These calculated values have been blurred a little, so none is exact.

For the migration barrier in all three dimensions of nitrogen interstitial migration in hcp Ti (P6_3/mmc, No. 194), approximate DFT (r2SCAN) yields 2.61 eV.
In approximate DFT (r2SCAN), the upper limit of the migration energy for three-dimensional diffusion associated with H migration by the interstitial mechanism in SiC (P63mc, 4H, charge +1) is about 1.06 eV.
Checked the approximate hybrid DFT (HSE06) migration barrier in all three dimensions for tantalum interstitial migration in zinc blende ZnS (F-43m, No. 216, q=+2, unpaired electrons: 3) (remark: If the spin changes on the way, to 1 unpaired electrons, the barrier in r2SCAN could be as low as 1.21 eV; If the spin changes on the way, to 1 unpaired electrons, the barrier in HSE06 could be as low as 1.48 eV) and got about 1.86 eV.
Within approximate r2SCAN+rVV10, the work per unit area to separate the interface into two free surfaces for P4/mmm SrNb4O6(001) on Fm-3m Ca(100) comes to 1.32 J/m².
This section concerns P-doped a-Ti0.33(Si,Ge)0.67/Si0.5Ge0.5 contact sample 4 (dopant on Si site 1, plane 3, coordination: 3 Ge + 1 Si), whose E_seg (bulk → site) in approximate r2SCAN (VASP, relaxed) is -0.35 eV.
The approximate r2SCAN+rVV10 with HSE06 band edges result for the valence band offset ΔE_v (positive if lower in KAgO) of the Fm-3m Mg2Si(110)/I4/mmm KAgO(101) heterojunction is 1.97 eV.
With the approximate hybrid DFT (HSE06) functional, the metastable (6+/5+) defect level below the bottom of the conduction band for the complex formed by magnesium on the hafnium site and sulfur on the oxygen site in monoclinic HfO2 (remark: Mg_Hf–S_O(+6) may not be converged) works out to 3.1 eV.
The approximate hybrid DFT (HSE06) complex binding energy for neutral pair from neutral constituents (energy released on pairing) for the complex formed by substitutional arsenic and substitutional beryllium in diamond (C) is about 6.4 eV.
Next is P-6m2 TaN(10-10) on Fdd2 PtF4(100) (remark: this method failed a lab check: a barrier's change between two metals on one substrate), where approximate r2SCAN+rVV10 with HSE06 band edges puts the electron Schottky barrier at 0.9 eV.
Entry for Cmcm LaRh(010) on P63/mmc Ti(10-11): approximate r2SCAN+rVV10 work per unit area to separate the interface into two free surfaces = about 2.8 J/m².
Using approximate DFT (r2SCAN), we find that the migration barrier in all three dimensions for vacancy-mediated zinc diffusion on the magnesium sublattice in rock salt MgO (Fm-3m, No. 225, q=-2) (remark: 1 of the search's elastic bands or relaxations gave no result, which could hide a lower path) is 1.9 eV.
Using approximate DFT (r2SCAN), we find that the segregation energy at the most favorable site for Cr solute in Cu at 800 K is -0.1 eV.
Q: What is the approximate DFT (r2SCAN) work of adhesion W_ad for rigid separation for crystalline RhW deposited on a-HfO2, interfacial oxygen 2 nm⁻² (remark: a learned potential made the glass)? A: 2.8 J/m².
As for substitutional S on Si site 7 (4 Ti and 3 Si neighbours) in plane 1 of the a-Ti0.50Si0.50/Si contact (wide sample 1), the electron barrier height shift with approximate HSE06+SOC comes out at -0.1 eV.
With approximate hybrid DFT (HSE06), the complex binding energy for neutral pair from neutral constituents (energy released on pairing) for the complex formed by nitrogen on the oxygen site and yttrium on the zirconium site in monoclinic ZrO2 is about 1.6 eV.
